Estimated by a model fitted to DFT

compound & symmetry & system & theory & result \\
\hline
monoclinic ZrO2 & - & complex of indium at a zirconium site and a nickel atom at an interstitial site & ML-estimated HSE06 & energy lowering upon pairing, In_Zr(-1) + Ni_i(0) → In_Zr–Ni_i(-1) 0.35 eV \\
tetragonal rutile SnO2 & - & Be_Sn-Mg_Sn complex & ML-predicted HSE06 & binding energy of the complex formed via Be_Sn(0) + Mg_Sn(-1) → Be_Sn–Mg_Sn(-1) 1.36 eV \\
InGaZnO4 & P2/m & Al_Ga-Fe_i pair, an ordered alloy & ML-HSE06 & binding energy (positive if they attract) (Fermi level at the conduction band's bottom) 0.03 eV \\
alpha-Al2O3 & R-3c & C interstitial and the Ti-on-Al substitution side by side & ML-HSE06 & neutral binding energy 1.19 eV \\
MgO & Fm-3m & In replacing a Mg atom next to a Cr interstitial & surrogate HSE06 & charge-neutral pair binding energy 0.63 eV \\
wurtzite AlN & - & As in place of one N atom paired with Ti at an Al site & ML-predicted HSE06 & E_B (neutral) 0.49 eV \\
m-HfO2 & - & Fe on Hf's site next to Mo on Hf's site & estimated HSE06 & binding energy when E_F lies at mid-gap 0.41 eV \\
Hf0.5Zr0.5O2 in hafnia's polar orthorhombic form, with Hf and Zr in alternate (001) planes & - & Ta_Hf substitutional defect immediately neighbouring In substituting for Hf & ML-predicted HSE06 & stabilization energy of the pair in In_Hf(-1) + Ta_Hf(+1) → In_Hf–Ta_Hf(0) 0.24 eV \\